amorphous W59Mo8B18N15 (at.%) was studied in ML-r2SCAN (remark: a learned potential made the glass), where its material density equals 15.44 g/cm³.
Within ML-r2SCAN+rVV10, amorphous (TiO2)0.876(Bi2O3)0.124 (remark: a learned potential made the glass) is found to have a material density of 5.29 g/cm³.